Estimated by a model fitted to DFT

SiC [P63mc], Sn migration by the interstitial mechanism, 4H, charge +1
functional: estimated hybrid DFT (HSE06)
migration barrier: 3.15 eV